Estimated by a model fitted to DFT

crystal; method; remark; W_sep [J m-2]
I4/mcm TiSb2(101) on Fm-3m ScSe(100); ML-predicted r²SCAN+rVV10; -; 1.04
Fd-3m LuIr2(100) on Fm-3m NaCl(100); ML-predicted r²SCAN+rVV10; this method failed a lab check: work of separation; 0.61
R32 Ni3Se2 (11-20) on a P3_221 SiO2 (01-11) substrate; ML-predicted r²SCAN+rVV10; this method failed a lab check: work of separation; 1.87
Pnma LaRhO3 (110) on an Ibam SiS2 (100) substrate; ML-predicted r²SCAN+rVV10; -; 0.72
Fm-3m MgO (100) on a R-3m RbHoSe2 (0001) substrate; ML-predicted r²SCAN+rVV10; -; 0.17
I4_1md NbP (001) on a P6_3/mmc Pt2Si3 (0001) substrate; ML-predicted r²SCAN+rVV10; -; 4.16
Fm-3m Co2MnSi (111) on a Fm-3m Ca (111) substrate; ML-predicted r²SCAN+rVV10; -; 3.08
I4_1/amd SrCu2O2 (100) on an I4_1/a CaWO4 (101) substrate; ML-predicted r²SCAN+rVV10; -; 0.9
I4/mcm Ni2B (211) on a C2/m NbTe2 (20-1) substrate; ML-predicted r²SCAN+rVV10; -; 1.34
P4/mmm TaRu (110) on an I4_1/amd Mo2N (001) substrate; ML-predicted r²SCAN+rVV10; -; 4.52
R-3m NaInS2 (10-14) on an I4_1/amd TiO2 (112) substrate; ML-predicted r²SCAN+rVV10; -; 0.73
P4/mmm MnGa (001) on a F-43m ZnSe (100) substrate; ML-predicted r²SCAN+rVV10; this method failed a lab check: work of separation; 1.71